- Ir(100) contact to ML antimonene: ML-r2SCAN+rVV10 unrelaxed work of separation 2.55 J/m²
- Au(111) contact to ML PbI2: ML-r2SCAN+rVV10 unrelaxed work of separation 0.40 J/m²
- Cu(111) contact to ML PtS2: ML-r2SCAN+rVV10 unrelaxed work of separation 1.34 J/m²
- PdBi2 contact to ML h-BN: ML-r2SCAN+rVV10 unrelaxed work of separation 0.27 J/m²
- Ca2N contact to ML Sb2Te3: ML-r2SCAN+rVV10 unrelaxed work of separation 2.02 J/m²
- Zr(10-10) contact to ML Bi2Se3: ML-r2SCAN+rVV10 unrelaxed work of separation 5.83 J/m²
- monolayer WS2 on Mg(0001): ML-r2SCAN+rVV10 unrelaxed work of separation 0.46 J/m²
- Mo(111) contact to ML MoSSe (S side down): ML-r2SCAN+rVV10 unrelaxed work of separation 2.41 J/m²
- monolayer Bi2Te3 on Ag(100): ML-r2SCAN+rVV10 unrelaxed work of separation 0.82 J/m²
- monolayer WSi2N4 on PdTe2: ML-r2SCAN+rVV10 unrelaxed work of separation 0.27 J/m²
- monolayer BiOBr on NiSi2(111): ML-r2SCAN+rVV10 unrelaxed work of separation 0.27 J/m²
- monolayer GeS on IrO2(110): ML-r2SCAN+rVV10 unrelaxed work of separation 2.77 J/m²